Surrogate-model predictions

At the ML-predicted HSE06 level, O substituting for C paired with a Cr atom at an interstitial site in diamond (remark: shallow levels aren't counted) shows a transition level above valence band (+1/0) of 2.48 eV.
According to estimated HSE06, Br_i in charge state +1 in bulk 2H-WS2 has a hopping barrier for long-range diffusion of 0.63 eV.
At the estimated HSE06 level, interstitial Be next to the Si_B substitutional defect in h-BN [P63/mmc] (remark: shallow levels aren't counted) shows a E_C − ε(+3/+1) of 4.38 eV.
At the ML-estimated HSE06 level, a complex of Na on the Al site and Sn on the Al site in wurtzite AlN [P63mc] (remark: shallow levels aren't counted) shows a (0/-1) level measured from the valence band maximum of 1.28 eV.
At the surrogate HSE06 level, the In-on-Si substitution as a nearest neighbour of one In atom in place of a host Si atom in sinoite (Si2N2O) (remark: shallow levels aren't counted) shows a thermodynamic -1/-2 level above the valence band of 1.99 eV.
According to ML-HSE06, the Ga_Si-S_Si complex in 3C-SiC [F-43m] has a binding energy in the neutral charge state of 2.42 eV.
At the ML-HSE06 level, a nearest-neighbor pair of a Mn interstitial and Sc replacing an Al atom in θ-Al2O3 shows a fixed-charge binding energy for Sc_Al(0) + Mn_i(-1) → Sc_Al–Mn_i(-1) of 0.57 eV.
At the ML-predicted HSE06 level, the first-neighbour pair formed by the P_Sn substitutional defect and a single O vacancy in litharge-type SnO shows a binding energy of the +1 complex of 0.54 eV.
At the estimated HSE06 level, B on Hf's site next to interstitial H in monoclinic HfO2 shows a binding energy (positive if they attract) (between neutral defects) of 5.82 eV.
At the estimated HSE06 level, an aluminum atom occupying a hafnium site next to substitutional potassium on the zirconium sublattice in Hf0.5Zr0.5O2 in hafnia's polar orthorhombic form, with Hf and Zr in alternate (001) planes (remark: shallow levels aren't counted) shows a ε(-1/-2) referenced to the valence band edge of 1.38 eV.
At the surrogate HSE06 level, vanadium hopping between interstitial positions in hexagonal lanthanum oxide (triply positive) shows a migration barrier of 1.56 eV.
According to ML-predicted HSE06, a single Mg atom replacing Zr as a nearest neighbour of Si at a site normally held by O in monoclinic ZrO2 has a binding energy (positive if they attract) (between neutral defects) of 5.23 eV.
At the ML-hybrid DFT (HSE06) level, interstitial K next to interstitial vanadium (V, which isn't a vacancy) in zinc-blende InP [F-43m] shows a binding energy of the complex for K<sub>i</sub><sup>+1</sup> + vanadium<sub>i</sub><sup>+1</sup> -> (K<sub>i</sub>-vanadium<sub>i</sub>)<sup>+2</sup> (> 0 is attractive) of -0.08 eV.
According to ML-predicted HSE06, Hf on Ga's site next to Zr on Ga's site in zinc-blende GaAs (remark: shallow levels aren't counted) has a E(+2/0) − E_VBM of 1.27 eV.
According to estimated r2SCAN, vacancy-mediated B diffusion in Ru [P63/mmc] (hcp, on Ru's site, paired with a vacancy of Ru) has a diffusion barrier of 1.6 eV.
At the ML-estimated HSE06 level, Fe on Ga's site next to S on O's site in crystalline InGaZnO4, with Ga and Zn ordered in rows (remark: shallow levels aren't counted) shows a +4/+2 thermodynamic level (from VBM) of 0.61 eV.
At the surrogate HSE06 level, the nearest-neighbour configuration of Y substituting for Ga and Be occupying one Ga site in wurtzite GaN shows a binding energy of the pair in charge state 0 of 0.36 eV.
According to estimated HSE06, the Ca_Sn-Zr_Sn pair in rutile SnO2 (remark: shallow levels aren't counted) has a transition level above valence band (0/-1) of 0.94 eV.
At the ML-estimated HSE06 level, O replacing a N atom paired with a Re atom occupying a Si site in beta-Si3N4 [P63/m] shows a stabilization energy of the pair in O_N(+1) + Re_Si(0) → O_N–Re_Si(+1) of 0.57 eV.
According to ML-estimated HSE06, Be substituting for Si directly beside B substituting for Si in diamond cubic Si [Fd-3m] (remark: shallow levels aren't counted) has a transition level below conduction band (-2/-3) of 0.4 eV.
According to ML-r2SCAN, Al_int with charge +1 in Ga2O3 (β-phase) has a long-range migration barrier of 1.33 eV.
According to estimated HSE06, Pd migration by the interstitial mechanism in BeO [P63mc] (wurtzite, charge 0) has a migration barrier of 0.64 eV.
At the surrogate HSE06 level, an Ag atom occupying a Ge site next to substitutional Bi on the Ge sublattice in diamond-cubic Ge [Fd-3m] (remark: shallow levels aren't counted) shows a 0/-1 thermodynamic level (from VBM) of 0.29 eV.
At the estimated r2SCAN level, Mn migration by the vacancy mechanism in NiSi2 [Fm-3m] (fluorite-type, on Si's site, paired with a vacancy of Si) shows a kinetic barrier to long-range diffusion of 1.78 eV.
According to ML-HSE06, a complex of interstitial Fe and interstitial O in cubic Y2O3 (remark: shallow levels aren't counted) has a CBM-referenced depth of ε(+2/+1) of 4.58 eV.
At the ML-predicted HSE06 level, one Be atom in place of a host Si atom and substitutional N on the O site side by side in ZrSiO4 [I41/amd] (remark: shallow levels aren't counted) shows a transition level above valence band (-2/-3) of 4.07 eV.
At the estimated HSE06 level, Fe at an interstitial site in the first coordination shell of P on the S sublattice in bulk 2H-MoS2 shows a binding energy (positive if they attract) (P_S(-1) + Fe_i(+1) → P_S–Fe_i(0)) of 0.67 eV.
At the ML-r2SCAN level, Ca interstitial carrying total charge +2 in GeO2 (rutile) shows a migration energy of 0.39 eV.
At the ML-estimated HSE06 level, a complex of nickel substituting for magnesium and zirconium on the magnesium site in MgO [Fm-3m] shows a fixed-charge binding energy (q = -1) of 0.82 eV.
According to surrogate HSE06, the nearest-neighbour pair of the F vacancy and Li substituting for Ca in CaF2 [Fm-3m] has a binding energy (positive if they attract) (Li_Ca(-1) + v_F(-1) → Li_Ca–v_F(-2)) of -0.67 eV.
According to ML-predicted HSE06, Zn on Si's site next to interstitial H in hafnon, HfSiO4 has an equilibrium binding energy at mid-gap of 1.57 eV.
At the ML-HSE06 level, the first-neighbour pair formed by Si substituting for Zn and a single C interstitial in wurtzite ZnO shows an equilibrium binding energy at the valence band's top of -1.8 eV.